Estimates from a network trained on simulations for real and hypothetical materials:

| formula | symmetry | system | functional | valence band maximum below the vacuum level [eV] |
|---|---|---|---|---|
| Ti2TeO6 | P-31m | (2-1-12) surface | ML-DFT (r2SCAN) | 6.21 |
| BaS | Fm-3m | (100) surface | ML-DFT (r2SCAN) | 4.41 |
| Li2MgCl4 (110) surface | P4_122 | - | ML-r²SCAN+rVV10 | 7.65 |
| Ca6LaIn3C2O16 (100) surface | P2_1/c | - | ML-DFT (r2SCAN) | 5.60 |
| LuAsO4 (100) surface | I4_1/amd | - | ML-DFT (r2SCAN) | 7.87 |
| Ca3Mg9Zn4O16 (110) surface | Cmmm | - | ML-DFT (r2SCAN) | 4.64 |
| Ba2GeS4 (101) surface | I-42d | - | ML-DFT (r2SCAN) | 4.81 |
| GeV2Cl6 (001) surface | C2/m | - | ML-r²SCAN+U+rVV10 | 5.64 |
| Tl2RaO2 (0001) surface | R-3m | - | ML-r²SCAN+rVV10 | 4.89 |
| PbZrO3 | R-3 | (0001) surface | ML-r²SCAN+rVV10 | 5.01 |
| CsSc2SbTe2 (01-12) surface | P-3m1 | - | ML-DFT (r2SCAN) | 3.83 |
| TlHfO(SbO4) | Pna2_1 | (010)-oriented surface | ML-DFT (r2SCAN) | 6.10 |